Surrogate-model predictions

## HfO2 (Pca21), N on O's site next to interstitial Cu
ML-predicted HSE06 hybrid DFT results
remark: shallow levels aren't counted
charge-state transition level (2-/3-) referenced to the VBM: 6 eV

## zinc oxide, carbon substitutional on oxygen next to a sodium substitutional on zinc
ML-estimated HSE06 hybrid DFT results
remark: shallow levels aren't counted
charge-state transition level (4+/3+) referenced to the VBM: 0.77 eV

## quartz (silica) (P3221), lutetium substitutional on silicon next to the silicon vacancy
surrogate HSE06 hybrid DFT results
remark: shallow levels aren't counted
charge-state transition level (2-/3-) referenced to the VBM: 6.21 eV

## aluminum nitride, carbon substitutional on nitrogen next to a tin substitutional on aluminum
surrogate HSE06 hybrid DFT results
remark: shallow levels aren't counted
charge-state transition level (1+/0) referenced to the VBM: 0.91 eV

## θ-alumina (C2/m), chromium diffusing interstitially, +1 charge state
ML-r2SCAN meta-GGA results
migration barrier: 0.4 eV

## wurtzite beryllium oxide (P63mc), sulfur diffusing interstitially, +2 charge state
ML-estimated r2SCAN meta-GGA results
migration barrier: 1.84 eV

## monoclinic zirconia, beryllium substitutional on zirconium next to a silicon substitutional on zirconium
ML-HSE06 hybrid DFT results
remark: shallow levels aren't counted
charge-state transition level (1+/0) under the CBM: 4.4 eV

## indium phosphide, lithium substitutional on indium next to a strontium substitutional on indium
ML-predicted HSE06 hybrid DFT results
remark: shallow levels aren't counted
charge-state transition level (1-/2-) under the CBM: 0.65 eV

## wurtzite GaN (P63mc), C on Ga's site next to Zr on Ga's site
ML-predicted HSE06 hybrid DFT results
association energy (C_Ga^{1+} + Zr_Ga^{1+} ⇌ (C_Ga–Zr_Ga)^{2+}, > 0 is attractive): 0.04 eV

## 4H-silicon carbide, silicon antisite on the carbon site next to lithium in an interstitial position
estimated HSE06 hybrid DFT results
remark: shallow levels aren't counted
charge-state transition level (1+/1-) referenced to the VBM: 3.02 eV

## sinoite (disilicon dinitride oxide), tellurium substitutional on oxygen next to the nitrogen vacancy
surrogate HSE06 hybrid DFT results
remark: shallow levels aren't counted
charge-state transition level (3+/2+) referenced to the VBM: 0.08 eV

## cubic scandium oxide, carbon substitutional on oxygen next to a lithium substitutional on scandium
surrogate HSE06 hybrid DFT results
remark: shallow levels aren't counted
charge-state transition level (3-/4-) referenced to the VBM: 4.42 eV

## zircon-type ZrSiO4 (I41/amd), chlorine–vacancy pair moving on the oxygen sublattice, +3 charge state
surrogate r2SCAN meta-GGA results
migration barrier: 2.72 eV

## diamond (carbon), substitutional nitrogen dopant next to a substitutional oxygen dopant
ML-predicted HSE06 hybrid DFT results
association energy (neutral defects, > 0 is attractive): 3.74 eV

## hafnon (hafnium silicate), indium substitutional on hafnium next to a silicon antisite on the hafnium site
ML-estimated HSE06 hybrid DFT results
remark: shallow levels aren't counted
charge-state transition level (1-/2-) referenced to the VBM: 5.46 eV

## magnesium oxide, barium substitutional on magnesium next to carbon in an interstitial position
estimated HSE06 hybrid DFT results
remark: shallow levels aren't counted
charge-state transition level (0/1-) referenced to the VBM: 4.69 eV

## zinc-blende Si0.5Ge0.5, carbon substitutional on germanium next to a carbon substitutional on silicon, an ordered alloy
ML-predicted HSE06 hybrid DFT results
remark: shallow levels aren't counted
charge-state transition level (0/1-) referenced to the VBM: 0.9 eV

## diamond cubic Si (Fd-3m), interstitial Cl next to interstitial O
estimated HSE06 hybrid DFT results
association energy (Cl_i^{1+} + O_i^{0} ⇌ (Cl_i–O_i)^{1+}, > 0 is attractive): 0.72 eV

## rhombohedral lanthanum aluminate (R-3c), indium substitutional on lanthanum next to lithium in an interstitial position
ML-estimated HSE06 hybrid DFT results
association energy (In_La^{0} + Li_i^{1+} ⇌ (In_La–Li_i)^{1+}, > 0 is attractive): 0.29 eV

## tetragonal tin monoxide (P4/nmm), sulfur diffusing interstitially, neutral
ML-HSE06 hybrid DFT results
migration barrier: 0.9 eV

## 2H-molybdenum disulfide, aluminum substitutional on molybdenum next to a chlorine substitutional on sulfur
ML-estimated HSE06 hybrid DFT results
association energy (Al_Mo^{2-} + Cl_S^{0} ⇌ (Al_Mo–Cl_S)^{2-}, > 0 is attractive): 1.6 eV

## β-gallium oxide, scandium substitutional on gallium next to hydrogen in an interstitial position
surrogate HSE06 hybrid DFT results
association energy (neutral defects, > 0 is attractive): 0.09 eV

## zinc selenide, arsenic substitutional on selenium next to a gallium substitutional on zinc
ML-estimated HSE06 hybrid DFT results
association energy (EF at midgap, > 0 is attractive): 0.83 eV

## zinc-blende ZnS (F-43m), nitrogen diffusing interstitially, neutral
ML-estimated HSE06 hybrid DFT results
migration barrier: 1.62 eV

## InGaZnO4 (P2/m), Sc on In's site next to Si on O's site, an ordered alloy
ML-estimated HSE06 hybrid DFT results
association energy (Sc_In^{0} + Si_O^{1+} ⇌ (Sc_In–Si_O)^{1+}, > 0 is attractive): 0.37 eV

## beta-silicon nitride, titanium substitutional on silicon next to a zirconium substitutional on silicon
ML-estimated HSE06 hybrid DFT results
association energy (EF at midgap, > 0 is attractive): 0.09 eV

## gallium arsenide, nickel diffusing interstitially, +2 charge state
surrogate HSE06 hybrid DFT results
migration barrier: 0.68 eV

## h-boron nitride, magnesium substitutional on boron next to a zirconium substitutional on boron
estimated HSE06 hybrid DFT results
association energy (Mg_B^{1-} + Zr_B^{0} ⇌ (Mg_B–Zr_B)^{1-}, > 0 is attractive): 0.87 eV

## zinc telluride, titanium substitutional on zinc next to copper in an interstitial position
estimated HSE06 hybrid DFT results
remark: shallow levels aren't counted
charge-state transition level (0/1-) referenced to the VBM: 2.02 eV

## rutile (titanium dioxide), fluorine substitutional on oxygen next to a molybdenum substitutional on titanium
surrogate HSE06 hybrid DFT results
association energy (EF at midgap, > 0 is attractive): -0.13 eV

## ordered ferroelectric Hf0.5Zr0.5O2 (Pc), strontium diffusing interstitially, +2 charge state
surrogate r2SCAN meta-GGA results
migration barrier: 2.06 eV

## Y2O3 (Ia-3), Bi migration by the interstitial mechanism, bixbyite, charge +1
ML-estimated HSE06 hybrid DFT results
migration barrier: 1.16 eV